Estimated by a model fitted to DFT

hafnium oxide HfO2 (space group Pca2_1), nearest-neighbor Zr_Hf–As_O pair by ML-hybrid DFT (HSE06) (remark: shallow levels aren't counted) → transition level above valence band (+7/+5) 0.96 eV
ZB InP, nearest-neighbor Ta_In–Be_In pair by surrogate hybrid DFT (HSE06) (remark: shallow levels aren't counted) → transition level above valence band (+1/0) 1.23 eV
4H-SiC, nearest-neighbor Li_i–Be_Si pair by surrogate hybrid DFT (HSE06) (remark: shallow levels aren't counted) → transition level above valence band (0/-1) 0.49 eV
diamond (C), nearest-neighbor Nb_C–F_C pair by ML-hybrid DFT (HSE06) (remark: shallow levels aren't counted) → transition level above valence band (+1/0) 1.92 eV
2H-WS2, nearest-neighbor Li_W–C_S pair by ML-estimated hybrid DFT (HSE06) (remark: shallow levels aren't counted) → transition level above valence band (-2/-3) 1.31 eV
alpha-GaN, nearest-neighbor Vac_Ga–Vac_Ga pair by estimated hybrid DFT (HSE06) (remark: shallow levels aren't counted) → transition level above valence band (0/-1) 1.6 eV
wurtzite AlN, nearest-neighbor W_Al–Ge_Al pair by surrogate hybrid DFT (HSE06) (remark: shallow levels aren't counted) → transition level above valence band (+3/+2) 1.94 eV